LiZn(110) [Fd-3m]/Zr<sub>9</sub>S<sub>2</sub>(001) [I4<sub>1</sub>/amd] interface | ML-r2SCAN+rVV10 | ΔΦ (LiZn relative to Zr<sub>9</sub>S<sub>2</sub>): 0.32 eV
Fm-3m Pt(100) on Pmmn Cu3Ge(001) | ML-r2SCAN+rVV10 | ΔΦ (Pt relative to Cu<sub>3</sub>Ge): 1.14 eV
Hf(10-11) [P6<sub>3</sub>/mmc]/NiSi<sub>2</sub>(111) [Fm-3m] interface | ML-r2SCAN+rVV10 | ΔΦ (Hf relative to NiSi<sub>2</sub>): -0.61 eV
VN(100) [Fm-3m]/Ni<sub>3</sub>B(011) [Pnma] interface | ML-r2SCAN+rVV10 | ΔΦ (VN relative to Ni<sub>3</sub>B): -1.14 eV